# Values estimated by a neural network for materials that may not exist (not simulated directly)

Compound	Symmetry	Case	Theory	Remark	Result
6H-SiC(0001̄) with a NiP₃ overlayer	-	-	ML-r2SCAN	-	energy per unit interface area 1.55 J/m2
PdSc₄Te	Pnma	-	ML-r2SCAN	-	Drude plasma frequency 1.84 eV
Sr₄SbCl₅(011) slab	Immm	-	ML-r2SCAN	-	ionization energy 4.20 eV
a-Al₂O₃-TiO₂-HfO₂ (molar ratio 60:24:16)	-	-	ML-r2SCAN with HSE06's shift	a learned potential made the glass; this method failed a lab check	estimated E_Tauc 4.38 eV
Y2Mg2Ge2Te	P21	(100) surface	ML-r2SCAN+rVV10	-	ionization energy 4.01 eV
β-Al0.75Ga1.25O3/β-In0.25Ga1.75O3 on β-AlGaO3(001)	-	-	an ML model of a dielectric-dependent hybrid+SOC	this method failed a lab check	barrier height for holes going from β-Al₀.₇₅Ga₁.₂₅O₃ to β-In₀.₂₅Ga₁.₇₅O₃ -0.13 eV
crystalline Mo₃YC₄ gate on HfO₂, interfacial oxygen 2 nm⁻²	-	-	ML-r2SCAN	a learned potential made the glass	ideal work of separation with unrelaxed surfaces 3.19 J/m2
Nb6PtAu	Pm-3	(201) surface	ML-r2SCAN	-	work function φ 4.13 eV
Mg2Si3Se7S	P213	-	ML-r2SCAN+rVV10	-	shear modulus 13.8 GPa
Ca4PNSe	Cmcm	(110) surface, from the bulk band edges	ML-HSE06	-	ionization energy 2.34 eV
In(101)/SnO₂(110) interface	-	-	ML-r2SCAN+rVV10 with HSE06 band edges	-	electron injection barrier -0.49 eV
B₆AsP₅	C2	-	ML-r2SCAN	-	static dielectric constant 9.2
AlGaGeO5	P31m	-	ML-r2SCAN	-	electron band mass 0.34 mₑ
Pr3Ta3N8	P21/c	-	ML-r2SCAN	-	shear modulus 102 GPa
CuZn(110)/ZnF₂(110) interface	-	-	ML-r2SCAN+rVV10 with HSE06 band edges	-	electron injection barrier 1.33 eV
AmCrO₆	C2	P_{O}	an ML model of the study of a defect (r2SCAN, against HSE06's band edges)	further charges may be stable	defect formation enthalpy at mid-gap E_F under the growth conditions most favourable to the defect 6.78 eV
GaBr₅O₁₄	P1̄	-	ML-r2SCANh	-	static dielectric constant 7.7
a-B₅₀Te₅₀	-	-	ML-r2SCAN+rVV10	a learned potential made the glass	elastic modulus 44.1 GPa
Sr₆S₅	C2/m	-	ML-HSE06 with spin-orbit coupling	-	estimated VBM–CBM gap 0.10 eV
P4̄m2 HgCdTe₂(001) [zincblende (100)]/C2/m Gd₃BiO₃(100) heterointerface	-	-	ML-r2SCAN+rVV10 with HSE06 band edges	4f levels left out	barrier height for holes going from HgCdTe₂ to Gd₃BiO₃ -1.40 eV
Fm3̄m Ag(110) on top of I4̄2d ZnCN₂(110)	-	-	ML-r2SCAN+rVV10 with HSE06 band edges	this method failed a lab check	electron injection barrier 2.66 eV
Sn₄Ga₂O₁₁	C2/c	Snᵢ, under the most favorable growth conditions for the defect	ML-r2SCAN with HSE06 band edges	further charges may be stable	formation energy with the Fermi level at midgap -1.44 eV
GdSiSe3	P21/c	-	ML-r2SCAN	-	isotopically pure average lattice thermal conductivity at room temperature (r2SCAN, BTE) 1.00 W m⁻¹ K⁻¹
amorphous Ta84H10Ti6 oxide	-	-	ML-r2SCAN with HSE06's shift	a learned potential made the glass; this method failed a lab check	estimated E_Tauc 4.57 eV
CaLa2O4	Pbcn	O vacancy	ML-DD-RSH-CAM	further charges may be stable	(-/0) charge transition level above the VBM 5.65 eV
RuBaO₅	R3̄c	-	ML-r2SCAN+U and HSE06	-	static dielectric constant 10.2
ZnAu₂Ag	P4/mmm	-	ML-r2SCAN	-	Drude plasma frequency 8.50 eV
Ge₅H₈O₃S	P1̄	-	ML-HSE06	-	estimated VBM–CBM gap 3.66 eV
Pnma GeSe(100)/I4/mmm BaO₂(110) stack	-	-	ML-r2SCAN+rVV10	this method failed a lab check	W_sep 0.45 J/m2
C2/m As₂Te₃(201)/P3̄m1 BaMg₂P₂(0001) heterointerface, coincidence cell 2	-	-	ML-r2SCAN+rVV10 with HSE06 band edges	-	barrier height for holes going from As₂Te₃ to BaMg₂P₂ -0.24 eV
Sc4MgP4S	I4/mmm	-	ML-HSE06	-	estimated VBM–CBM gap 0.00 eV
Ag₆NaS₂Cl₈	Fm3̄m	-	ML-r2SCAN+rVV10	-	estimated VBM–CBM gap 0.00 eV